- ZnxCd1−xSe (x = 0.6875)/Zn0.8125Cd0.125Mg0.0625Se heterojunction grown on ZnSe(001): ML-HSE06 + spin-orbit coupling (remark: this method failed a lab check) band offset VBM(Zn0.6875Cd0.3125Se) − VBM(Zn0.8125Cd0.125Mg0.0625Se) 0.10 eV
- indium phosphide/AlAs1−xSbx (x = 0.375) heterojunction grown on Cd0.125Mg0.875Se(001): ML-HSE06 + spin-orbit coupling (remark: this method failed a lab check) band offset VBM(InP) − VBM(AlAs0.625Sb0.375) -0.40 eV
- AlxGa1−xSb (x = 0.5)/InxAl1−xSb (x = 0.25) heterojunction grown on GaAs(001): ML-HSE06 + spin-orbit coupling (remark: this method failed a lab check) band offset VBM(Al0.5Ga0.5Sb) − VBM(In0.25Al0.75Sb) 0.05 eV
- InxGa1−xAs (x = 0.875)/GaAs1−xSbx (x = 0.8125) heterojunction grown on In0.6875Al0.3125As(001): ML-HSE06 + spin-orbit coupling (remark: this method failed a lab check) band offset VBM(In0.875Ga0.125As) − VBM(GaAs0.1875Sb0.8125) -0.53 eV
- Al0.3125Ga0.6875As/Al0.875Ga0.125P on GaAs(001): ML-HSE06 + spin-orbit coupling (remark: this method failed a lab check) band offset VBM(Al0.3125Ga0.6875As) − VBM(Al0.875Ga0.125P) 0.67 eV
- In0.3125Al0.625Ga0.0625P/MgS on GaAs(110): ML-HSE06 + spin-orbit coupling (remark: this method failed a lab check) band offset VBM(In0.3125Al0.625Ga0.0625P) − VBM(MgS) 2.03 eV
- In0.5Al0.5As/In0.3125Al0.6875As on InP(001): ML-HSE06 + spin-orbit coupling (remark: this method failed a lab check) band offset VBM(In0.5Al0.5As) − VBM(In0.3125Al0.6875As) 0.02 eV
- InxAl1−xN (x = 0.0625)/InxAl1−xN (x = 0.3125) heterojunction grown on AlN(0001): ML-HSE06 + spin-orbit coupling (remark: this method failed a lab check) band offset VBM(In0.0625Al0.9375N) − VBM(In0.3125Al0.6875N) -0.74 eV
- gallium arsenide/In0.0625Al0.9375As0.0625P0.9375 heterojunction grown on InP(001): ML-HSE06 + spin-orbit coupling (remark: this method failed a lab check) band offset VBM(GaAs) − VBM(In0.0625Al0.9375As0.0625P0.9375) 0.74 eV
- magnesium sulfide/In0.4375Al0.5625As0.8125Sb0.1875 heterojunction grown on Ge(110): ML-HSE06 + spin-orbit coupling (remark: this method failed a lab check) band offset VBM(MgS) − VBM(In0.4375Al0.5625As0.8125Sb0.1875) -2.49 eV
- AlxGa1−xSb (x = 0.0625)/Zn0.0625Cd0.25Mg0.6875Se heterojunction grown on Zn0.625Cd0.375Se(001): ML-HSE06 + spin-orbit coupling (remark: this method failed a lab check) band offset VBM(Al0.0625Ga0.9375Sb) − VBM(Zn0.0625Cd0.25Mg0.6875Se) 2.30 eV
- AlxGa1−xAs (x = 0.875)/ZnxCd1−xSe (x = 0.5625) heterojunction grown on Si(001): ML-HSE06 + spin-orbit coupling (remark: this method failed a lab check) band offset VBM(Al0.875Ga0.125As) − VBM(Zn0.5625Cd0.4375Se) 0.41 eV
- AlxGa1−xAs (x = 0.625)/AlxGa1−xP (x = 0.75) heterojunction grown on Al0.8125Ga0.1875P(110): ML-HSE06 + spin-orbit coupling (remark: this method failed a lab check) band offset VBM(Al0.625Ga0.375As) − VBM(Al0.75Ga0.25P) 0.86 eV
- gallium arsenide/AlxGa1−xP (x = 0.3125) heterojunction grown on GaAs(110): ML-HSE06 + spin-orbit coupling (remark: this method failed a lab check) band offset VBM(GaAs) − VBM(Al0.3125Ga0.6875P) 0.52 eV
- GaAs1−xSbx (x = 0.0625)/HgxMg1−xS (x = 0.125) heterojunction grown on GaAs(001): ML-HSE06 + spin-orbit coupling (remark: this method failed a lab check) band offset VBM(GaAs0.9375Sb0.0625) − VBM(Hg0.125Mg0.875S) 2.17 eV
- Si1−xGex (x = 0.75)/Si1−xGex (x = 0.0625) heterojunction grown on Si0.5Ge0.5(001): ML-HSE06 + spin-orbit coupling (remark: this method failed a lab check) band offset VBM(Si0.25Ge0.75) − VBM(Si0.9375Ge0.0625) 0.49 eV
- Si1−xGex (x = 0.125)/Si0.21875Ge0.6875Sn0.09375 heterojunction grown on Si(001): ML-HSE06 + spin-orbit coupling (remark: this method failed a lab check) band offset VBM(Si0.875Ge0.125) − VBM(Si0.21875Ge0.6875Sn0.09375) -0.92 eV
- Hg0.625Mg0.375Se0.125Te0.875/cadmium telluride heterojunction grown on Cd0.0625Mg0.9375Te(001): ML-HSE06 + spin-orbit coupling (remark: this method failed a lab check) band offset VBM(Hg0.625Mg0.375Se0.125Te0.875) − VBM(CdTe) 0.04 eV
- aluminum phosphide/AlxGa1−xSb (x = 0.625) heterojunction grown on InP(001): ML-HSE06 + spin-orbit coupling (remark: this method failed a lab check) band offset VBM(AlP) − VBM(Al0.625Ga0.375Sb) -1.21 eV
- CdTe/InP on CdTe(110): ML-HSE06 + spin-orbit coupling (remark: this method failed a lab check) band offset VBM(CdTe) − VBM(InP) -0.14 eV
- AlxGa1−xAs (x = 0.125)/InxGa1−xP (x = 0.4375) heterojunction grown on GaSb(001): ML-HSE06 + spin-orbit coupling (remark: this method failed a lab check) band offset VBM(Al0.125Ga0.875As) − VBM(In0.4375Ga0.5625P) 0.29 eV
- AlAs1−xPx (x = 0.0625)/gallium arsenide heterojunction grown on InP(001): ML-HSE06 + spin-orbit coupling (remark: this method failed a lab check) band offset VBM(AlAs0.9375P0.0625) − VBM(GaAs) -0.59 eV
- InxAl1−xP (x = 0.3125)/ZnS1−xSex (x = 0.625) heterojunction grown on Si0.25Ge0.75(001): ML-HSE06 + spin-orbit coupling (remark: this method failed a lab check) band offset VBM(In0.3125Al0.6875P) − VBM(ZnS0.375Se0.625) 0.28 eV
- zinc telluride/AlAs1−xSbx (x = 0.875) heterojunction grown on InAs(001): ML-HSE06 + spin-orbit coupling (remark: this method failed a lab check) band offset VBM(ZnTe) − VBM(AlAs0.125Sb0.875) -0.31 eV
- AlxGa1−xSb (x = 0.5625)/indium phosphide heterojunction grown on AlSb(001): ML-HSE06 + spin-orbit coupling (remark: this method failed a lab check) band offset VBM(Al0.5625Ga0.4375Sb) − VBM(InP) 0.51 eV
- GaAs1−xPx (x = 0.125)/AlxGa1−xAs (x = 0.4375) heterojunction grown on GaAs(110): ML-HSE06 + spin-orbit coupling (remark: this method failed a lab check) band offset VBM(GaAs0.875P0.125) − VBM(Al0.4375Ga0.5625As) 0.21 eV
- Si1−xGex (x = 0.78125)/Si1−xGex (x = 0.84375) heterojunction grown on Si(110): ML-HSE06 + spin-orbit coupling (remark: this method failed a lab check) band offset VBM(Si0.21875Ge0.78125) − VBM(Si0.15625Ge0.84375) -0.06 eV
- GaAs0.5Sb0.5/In0.5Al0.5As0.6875P0.3125 on InP(001): ML-HSE06 + spin-orbit coupling (remark: this method failed a lab check) band offset VBM(GaAs0.5Sb0.5) − VBM(In0.5Al0.5As0.6875P0.3125) 0.74 eV
- InxGa1−xSb (x = 0.5)/MgSe1−xTex (x = 0.875) heterojunction grown on InAs(001): ML-HSE06 + spin-orbit coupling (remark: this method failed a lab check) band offset VBM(In0.5Ga0.5Sb) − VBM(MgSe0.125Te0.875) 1.58 eV
- indium phosphide/Al0.625Ga0.375As0.5Sb0.5 heterojunction grown on InP(110): ML-HSE06 + spin-orbit coupling (remark: this method failed a lab check) band offset VBM(InP) − VBM(Al0.625Ga0.375As0.5Sb0.5) -0.58 eV
- Si1−xGax (x = 0.53125)/silicon heterojunction grown on GaAs(001): ML-HSE06 + spin-orbit coupling (remark: this method failed a lab check) band offset VBM(Si0.46875Ga0.53125) − VBM(Si) 0.23 eV
- In0.1875Ga0.8125As0.6875Sb0.3125/InAs1−xPx (x = 0.1875) heterojunction grown on InP(001): ML-HSE06 + spin-orbit coupling (remark: this method failed a lab check) band offset VBM(In0.1875Ga0.8125As0.6875Sb0.3125) − VBM(InAs0.8125P0.1875) 0.26 eV